Surrogate-model predictions

compound & functional & remark & work of separation [J/m²] \\
\hline
Fm-3m Cu(111) on Pm-3m YbHg(111) & estimated r²SCAN+rVV10 & - & 2.3 \\
Fm-3m Au(110) on P3121 GaPO4(10-12) & estimated r²SCAN+rVV10 & this method failed a lab check: work of separation & 1 \\
Fm-3m TaN(100) on P6/mmm NbAu2(10-11) & estimated r²SCAN+rVV10 & - & 2.7 \\
ZrH$_2$(101) (I4/mmm) deposited on Y$_3$Ge$_5$(001) (Fdd2) & estimated r²SCAN+rVV10 & - & 2 \\
B(11-20) (R-3m) deposited on PrOI(001) (P4/nmm) & estimated r²SCAN+rVV10 & - & 0.3 \\
I4/mmm Ba4Sb2O(101) on Fm-3m CdF2(110) & estimated r²SCAN+rVV10 & - & 1.3 \\
HoAuSn(110) (F-43m) deposited on BN(0001) (P6$_3$/mmc) & estimated r²SCAN+rVV10 & - & 0.3 \\
NbGa$_3$(001) (I4/mmm) deposited on RuAl(111) (Pm-3m) & estimated r²SCAN+rVV10 & - & 4.3 \\
CuAl$_2$(211) (I4/mcm) deposited on TlCl(100) (Pm-3m) & estimated r²SCAN+rVV10 & this method failed a lab check: work of separation & 0.5 \\
Ta$_5$Si$_3$(110) (I4/mcm) deposited on SiO$_2$(001) (I-42d) & estimated r²SCAN+rVV10 & this method failed a lab check: work of separation & 2.7 \\
LaOCl(001) (P4/nmm) deposited on AlInAs$_2$(100) (P-4m2) [zincblende (110)] & estimated r²SCAN+rVV10 & - & 0.4 \\
ScPd$_3$(100) (Pm-3m) deposited on GaAs(100) (F-43m) & estimated r²SCAN+rVV10 & this method failed a lab check: work of separation & 2.8 \\